ML-HSE06 with spin-orbit coupling where it matters, averaged at 300 K, over all directions gives ScSeS<sub>2</sub> (space group P6<sub>3</sub>/mmc, no. 194) a ⟨m<sub>h</sub>*⟩ (HSE06) of 0.72 m_0. ML-r2SCAN+rVV10 gives CsLi<sub>2</sub>Y<sub>2</sub>In<sub>2</sub>BiS<sub>7</sub> (space group P2<sub>1</sub>/c, no. 14) a hole mass of 0.77 m_0. ML-r2SCAN+rVV10 gives In<sub>3</sub>AsS<sub>6</sub> (space group R-3, no. 148) a hole mass of 1.05 m_0. ML-r²SCAN predicts that TlAg7S4 (space group P4/n) has a hole mass of 0.96 m_0. ML-r2SCAN+rVV10 gives Al<sub>2</sub>FeBr<sub>4</sub>Cl<sub>3</sub>F<sub>2</sub> (space group Amm2, no. 38) a hole mass of 1.98 m_0. ML-r2SCAN+rVV10 gives CrO2N2·H2O (space group Pmn21) a hole mass of 3.7 m_0. ML-r²SCAN gives RaLuF<sub>5</sub> (space group C2/c, no. 15) a hole mass of 9.7 m_0. ML-r²SCAN gives Ac<sub>2</sub>TcO<sub>5</sub> (space group P-3m1, no. 164) a hole mass of 4.7 m_0. ML-r2SCAN+rVV10 gives V<sub>2</sub>Si<sub>5</sub>SnTe<sub>8</sub>Pb<sub>6</sub> (space group P4/mmm, no. 123) a hole mass of 0.42 m_0. ML-r²SCAN predicts that TlSb(SO4)2 (space group C2/m) has a hole mass of 3.5 m_0. ML-r2SCAN+rVV10 predicts that ZrPtI<sub>6</sub> (space group C2/m, no. 12) has a hole mass of 1.45 m_0. ML-r2SCAN+rVV10 gives Cs<sub>3</sub>K<sub>10</sub>H<sub>8</sub>IBr<sub>4</sub> (space group P-1, no. 2) a hole mass of 9.8 m_0. ML-r2SCAN+rVV10 predicts that AgMn<sub>2</sub>InSe<sub>4</sub> (space group I-4, no. 82) has a hole mass of 1.41 m_0. ML-r2SCAN+rVV10 gives C<sub>2</sub>H<sub>7</sub>NO<sub>3</sub>S (space group P2<sub>1</sub>/c, no. 14) a hole mass of 10.7 m_0. ML-r²SCAN gives Ag<sub>24</sub>Bi<sub>2</sub>S<sub>11</sub>Br<sub>8</sub>ClF (space group P-1, no. 2) a hole mass of 1.85 m_0. ML-r²SCAN predicts that K2CdZrO4 (space group P2/m) has a hole mass of 1.71 m_0.